Surrogate-model predictions

Task: estimate the estimated r²SCAN+rVV10 result for Zr(0001) on Ni2Si(101) (Co2Si structure) (remark: this method has passed no lab check, and failed one on pairs that react).
Answer: ideal work of separation 4.4 J m-2

Q: What does estimated r²SCAN+rVV10 give for a film of orthorhombic BaPd(010) on tetragonal dicobalt boride (110)?
A: The ideal work of separation is 2.1 J m-2.

Task: estimate the estimated r²SCAN+rVV10 result for a film of hexagonal zinc(0001) on orthorhombic Pd7Se4(010).
Answer: ideal work of separation 2.2 J m-2

Task: estimate the estimated r²SCAN+rVV10 result for P-4m2 AlInAs2(100) [zincblende (110)] on R-3m NaHF2(01-12).
Answer: ideal work of separation 0.7 J m-2

Q: What does estimated r²SCAN+rVV10 give for Fd-3m Si(100) on Pmc21 ScAlN2(010) [wurtzite (10-10)]?
A: The ideal work of separation is 2.2 J m-2.

Q: What does estimated r²SCAN+rVV10 give for a film of antifluorite dirhodium phosphide (111) on hexagonal copper(II) sulfide (0001)?
A: The ideal work of separation is 2.2 J m-2.

Q: What does estimated r²SCAN+rVV10 give for a film of orthorhombic ZrPtGe(100) on cubic LaRh2(100)?
A: The ideal work of separation is 3.7 J m-2.

Q: What does estimated r²SCAN+rVV10 give for a film of tetragonal tin dioxide (110) on cubic sodium chloride (110)?
A: The ideal work of separation is 0.8 J m-2.

Task: estimate the estimated r²SCAN+rVV10 result for a film of delafossite PtCoO2(0001) on pyrite-type copper disulfide (110).
Answer: ideal work of separation 3.5 J m-2

Q: What does estimated r²SCAN+rVV10 give for a film of cubic MgAg(111) on orthorhombic cobalt sulfarsenide (010) (remark: this method failed a lab check: work of separation)?
A: The ideal work of separation is 1.5 J m-2.

Q: What does estimated r²SCAN+rVV10 give for a film of cubic SrMg(111) on α-Ga(001)?
A: The ideal work of separation is 1.8 J m-2.

Q: What does estimated r²SCAN+rVV10 give for a film of hexagonal Mo2GaC(10-12) on hexagonal gallium(II) sulfide (0001) (remark: this method failed a lab check: work of separation)?
A: The ideal work of separation is 0.7 J m-2.